| Compound | Space group | System | Functional | Remark | Result |
|---|---|---|---|---|---|
| ZnP4O11 | P-1 | - | ML-HSE06 | - | estimated bandgap 7.06 eV |
| junction between Ca0.5Pb0.5Zr0.5Ge0.5O3 and K0.5Na0.5SbO3 on a (001) LaAl0.75Lu0.25O3 substrate | - | - | an ML model of a dielectric-dependent hybrid+SOC | this method failed a lab check | conduction band offset of the second layer with respect to the first layer -3.24 eV |
| Gd2Po3O8 | No. 2 | - | ML-r2SCAN+U | - | CBM effective mass 1.16 m_0 |
| La2ScAlO6 | No. 14 | N_O center | ML-HSE06 | further charges may be stable | (0/-1) thermodynamic transition level above the valence band edge 2.04 eV |
| CrV2O6 | P-1 | - | ML-r2SCAN+U | - | bulk modulus 80 GPa |
| Zr3In/BP (001) interface | - | - | ML-r2SCAN with HSE06 band edges | this method failed a lab check | barrier height Φ_Bn 0.84 eV |
| AgScO2 | No. 166 | - | ML-r2SCAN+rVV10 | - | bulk modulus 143 GPa |
| Zn2SiO4 (001) | No. 91 | - | ML-r²SCAN | - | surface formation energy 1.17 J/m² |